Predictions of a model fitted to DFT for possibly hypothetical materials.

* SnIBr [Pnma], (103) surface: ML-r2SCAN+rVV10 surface energy 0.2 J/m²
* YTaS2 [P63/mmc]: ML-r2SCAN+rVV10 bulk modulus 136 GPa